Nb2Se3 (10-1)/TiO2 (100) [P42/mnm] stack by ML-r²SCAN+rVV10 (remark: this method failed a lab check) => work of separation 0.38 J/m^2
Pb (111)/Sr3SiO5 (101) stack by ML-r²SCAN+rVV10 (remark: this method failed a lab check) => work of separation 0.74 J/m^2